None of the values below was calculated or measured; each is a machine-learned estimate of what the named method would yield. Some random noise has been added.

In the case of Na(110) in contact with TaN(001) (rock salt structure) across an interface containing 0.56 ML of B (remark: this method has passed no lab check, and failed one on pairs that react), the work of separation (relaxed separated slabs minus the joined interface, per unit area, with the impurity on its preferred side) from surrogate r2SCAN+rVV10 is about 1.48 J/m².
Modelling the Pd_Si substitutional defect in the first coordination shell of Pt substituting for Zr in zircon, ZrSiO4 with surrogate HSE06, one finds that the defect binding energy (pair and separate parts all uncharged, positive means bound) is 1.7 eV.
In the case of the interface between Au(111) and Ti-ended TiB2(0001) (aluminium diboride structure) containing Zr at 1.8 atoms per nm² (remark: not checked against measurements), the separation energy per unit area (after relaxation, impurity kept on the side that minimizes the energy) from surrogate r2SCAN is 4.2 J/m².
For the binding energy (cost of moving the two defects far apart, all species neutral) of substitutional H on the Ge site as a nearest neighbour of Nb on the Ge sublattice in germanium, surrogate HSE06 yields 2.2 eV.
Q: What is the surrogate r2SCAN dopant segregation energy for a single Be atom replacing Si at the junction of CaGe and SiGe(001) (remark: an idealized interface)? A: about -0.6 eV.
Surrogate HSE06 predicts the pair binding strength (energy by which the neutral pair lies below its separate neutral constituents) for Ba substituting for Si and an extra Li atom between lattice sites in adjacent positions in the Si lattice to be 1.5 eV.
With the surrogate HSE06 functional, the total binding energy for the dopant-decorated vacancy Be2Te2V in Si (remark: all defects neutral) works out to about 9.43 eV.
As for substitutional Be at the buried interface of TaNi3-covered Si(001) (remark: an idealized interface), the solute segregation energy (energy with the dopant at its preferred interface site less that with it in the semiconductor) with surrogate r2SCAN comes out at about -2.0 eV.
Within the surrogate HSE06 approximation, the defect-pair binding energy for ZnTe (F-43m) containing an empty Zn lattice site and Bi occupying one Te site as nearest neighbours (remark: all defects neutral) takes the value 0.7 eV.
The table lists the surrogate HSE06 defect-defect binding energy for a single P atom replacing Zn as a nearest neighbour of the S-on-Se substitution in ZnSe (remark: all defects neutral) as about 0.7 eV.
The surrogate r2SCAN data give the interface segregation energy for an extra Ru atom between lattice sites at the buried interface of YPb2 (relaxed from COD 1523371)-covered Si(001) (remark: an idealized interface) as -2.1 eV.
If surrogate HSE06 is used for the Mg2V cluster in Si after capturing the Mn interstitial, the resulting trap binding energy (last interstitial only, all species neutral, positive if trapped) is 2.12 eV.
For the Ni(001)/spinel-type MgGa2O4(001) junction incorporating 4.3 atoms/nm² of Cl (remark: this method failed a lab check: a work of adhesion's change between two substrates), surrogate r2SCAN+rVV10 gives the work of separation (relaxed separated slabs minus the joined interface, per unit area, with the impurity on its preferred side) as about 0.33 J/m2.
When the amorphous Hf2La2O7/Si(001) heterointerface hosting a single S interstitial (remark: an idealized interface; a learned potential made the glass) is treated with surrogate r2SCAN, the bulk-to-interface transfer energy (dopant energy at the best interface site minus that in the semiconductor) is -2.4 eV.
This section concerns Ni(001) deposited over 3/4 ML of B on SiC(110) (zinc blende structure) (remark: this method failed its lab check), whose relaxed work of separation (impurity left on the energetically preferred surface) in surrogate r2SCAN+rVV10 is 3.4 J/m2.
